These calculated values have been blurred a little, so none is exact

When Zn vacancy in zinc-blende ZnTe is calculated with approximate HSE06, the E(0/-1) − E_VBM is 0.37 eV.
We ran approximate HSE06 on a complex of the F interstitial and a single N atom replacing O at nearest-neighbour separation in monoclinic ZrO2 (P21/c) (remark: N_O–F_i(+4) can rearrange into a lower defect; the host may rearrange around N_O–F_i(+4); N_O–F_i(+3) can rearrange into a lower defect; the host may rearrange around N_O–F_i(+3); N_O–F_i can rearrange into a lower defect) and found that its ε(+4/+3) above the valence band maximum is 0.83 eV.
When F in place of one O atom paired with substitutional N on the O sublattice in α-Al2O3 (R-3c) is calculated with approximate HSE06 (remark: F_O–N_O(+4) may not be converged; the host may rearrange around F_O–N_O(+4)), the transition level above valence band (+4/+3) is 0.03 eV.
We ran approximate HSE06 on the first-neighbour pair formed by the S_Ge substitutional defect and the In-on-Ge substitution in germanium and found that its ε(+1/0) above the valence band maximum is 0.62 eV.
When Al on the Si site paired with an Al_Si substitution in α-quartz SiO2 is calculated with approximate HSE06, the -1/-2 level, VBM-referenced is 3.82 eV.
We ran approximate HSE06 on a single Zr atom replacing Hf in the first coordination shell of Mg substituting for Hf in monoclinic HfO2 (P21/c) (remark: the host may rearrange around Mg_Hf–Zr_Hf(+1); a lower state of Mg_Hf–Zr_Hf(+1) may be missing) and found that its thermodynamic charge transition level (+1/0) from the valence band is 0.31 eV.
When the 1NN complex of the Re_Mo substitutional defect with a vacancy on the Mo sublattice in bulk 2H-MoS2 is calculated with approximate HSE06 (remark: Re_Mo–v_Mo(-3) may not be converged; at or just beyond a band edge in HSE06), the ε(-2/-3) above the valence band maximum is 1.93 eV.
When interstitial H next to interstitial H in hafnon, HfSiO4 is calculated with approximate HSE06, the thermodynamic charge transition level (0/-2) from the valence band is 5.31 eV.